Within ML-r2SCAN + SOC, KTaWSi4N8 (Pmm2) is found to have a spin splitting of the conduction band of 6.8 meV. Within ML-r2SCAN+rVV10, the orthorhombic La3PdGa (100) surface (Cmmm) is found to have an azimuthally averaged tensile surface stress of 0.71 N/m. Within ML-DFT-r2SCAN, monoclinic HfTiIr2Sb2 (Pm) is found to have a dE_g/dP of 3 meV/GPa. orthorhombic NaCeSiSe4 (P212121) was studied in ML-r2SCAN+rVV10, where its density equals 4.60 g/cm^3. the InAsSb (6.25% Sb)/InAlP (75% In) heterojunction, (001) orientation, at the in-plane lattice constant of InAs was studied in ML-HSE06 + SOC, where its predicted band gap of the second layer equals 1.25 eV. tetragonal NaLi2MgIn2 (P4/mmm) was studied in ML-DFT-r2SCAN, where its lowest-energy plasmon equals 10.5 eV. Within ML-r2SCAN+rVV10 shifted to the HSE06 gap, monoclinic Rb2BaThS4 (P2/m) is found to have a constringence of 16.3. Within ML-DFT-r2SCAN, orthorhombic Ir6Cu5Al (Cmmm) is found to have a localized surface plasmon resonance quality factor −ε1/ε2 at 633 nm of 0.57. triclinic PrNd4YSb2O14 (P-1) was studied in ML-DFT-r2SCAN, where its Debye temp. equals 460 K. rhombohedral SnAg3ZnSi (R3m) was studied in ML-DFT-r2SCAN, where its Young modulus equals 52 GPa. Within ML-DFT-r2SCAN, tetragonal Zr4WRh3 (P4/mmm) is found to have an opaque-surface solar absorptance α_sol of 38.9 %. Within ML-DFT-r2SCAN, triclinic C11H20PbPd (P-1) is found to have a non-SOC r2SCAN band gap of 2.82 eV. Within ML-r2SCAN+rVV10, tetragonal CaSnS2F (P4/nmm) is found to have an interconnect figure of merit ρλ of 29.9 ×10⁻¹⁶ Ω m². Within ML-DFT-r2SCAN, rhombohedral Ti4Tl3MoO8F4 (R3) (300 K) is found to have an anharmonic phonon line width in % of frequency (heat-capacity-weighted average) of 5.00. trigonal PPtAu (P3m1) was studied in ML-DFT-r2SCAN, where its product of resistivity and electron mean free path along the most favourable axis equals 11.5 ×10⁻¹⁶ Ω m². Within ML-DFT-r2SCAN, trigonal Hf6CoNi2Pt8 (P321) is found to have an interband contribution to ε2 at 2 eV of 21.0.